Surrogate-model predictions for known or invented materials (not first-principles results).

Within ML-DFT-r2SCAN, BAs(001) covered by BaSi is found to have an interfacial energy γ of -0.51 J/m².
BAs(110) covered by Cu2As was studied in ML-DFT-r2SCAN, where its interfacial energy γ equals 1.06 J/m².
Within ML-DFT-r2SCAN, AlGaSb2(001) covered by VPt is found to have an interfacial energy γ of 0.49 J/m².
Within ML-DFT-r2SCAN, diamond(110) covered by ZrPd3 is found to have an interfacial energy γ of 4.57 J/m².